Estimated by a model fitted to DFT

ML-predicted r2SCAN+rVV10 predicts that CsCl-type HoMg (110)/rhombohedral Y₂C (0001) has a work of interfacial separation of 1.84 J/m^2.
ML-predicted r2SCAN+rVV10 gives hexagonal NbSe₂ (0001)/D0a Cu₃Al (100) a work of interfacial separation of 1.27 J/m^2.